Estimated by a model fitted to DFT

compound	symmetry	system	functional	result
cadmium telluride	F-43m	interstitial Nb (Nb_i) diffusion, zinc-blende, +1 charge state	surrogate r2SCAN meta-GGA	migration barrier 0.93 eV
monoclinic HfO2	P21/c	interstitial Cu next to interstitial Cu	estimated HSE06 hybrid DFT	pair binding energy for Cu_i′ + Cu_i• → (Cu_i–Cu_i)× (energy cost of separating the pair) 1.02 eV